These calculated values have been blurred a little, so none is exact.

Within approximate HSE, the E(solute at interface) − E(solute in bulk GaAs) for a substitutional B impurity (Al or Ga site) at the Al₀.₅Ga₀.₅As/GaAs(001) interface (2D concentration of 1.56×10¹⁴ atoms per cm²) comes to about 0.01 eV.
The value we adopt for the approximate r²SCAN migration barrier within the (0 0 1) plane of arsenic interstitial migration in bulk 2H-molybdenum disulfide (neutral, unpaired electrons: 1) (remark: r2SCAN's barrier changed by -0.16 eV from the smaller supercell to the larger, so it may not be converged in the cell's size; By r2SCAN's final energies the form with 3 unpaired electrons is 0.04 eV lower, but its own barrier failed a test) is about 0.59 eV.
Result for the boron–vacancy pair moving on the silicon sublattice in 4H-silicon carbide (neutral, unpaired electrons: 1), approximate r²SCAN level, highest solute-jump saddle-point energy Esp: about 6.23 eV.
The predicted E_CBM - E(−/2−) for silicon-site hafnium paired with silicon-site magnesium (HfSi–MgSi) in alpha-quartz silica (P3₂21), using approximate HSE, is 4.76 eV.
In the case of Tl_Ge at the GaAs/Ge(110) heterointerface (2D concentration of 1.46×10¹⁴ atoms per cm²), the solute segregation energy ΔE_seg referenced to a bulk-like site in Ge from approximate r²SCAN is about -0.2 eV.
Within the approximate r²SCAN approximation, the E(solute at interface) − E(solute in bulk Si₀.₅Ge₀.₅) for P in place of Ge or Si at the interface of Si0.5Ge0.5 on Si(110) (0.6×10¹⁴ per cm²) (remark: the alloy is an ordered stand-in) takes the value about 0.0 eV.
Question: For aluminum-site zinc paired with a hydrogen interstitial (Zn_Al–Hᵢ) in alpha-alumina (R3̄c), what is the metastable E_CBM - E(0/−) in approximate HSE? Answer: about 2.00 eV.
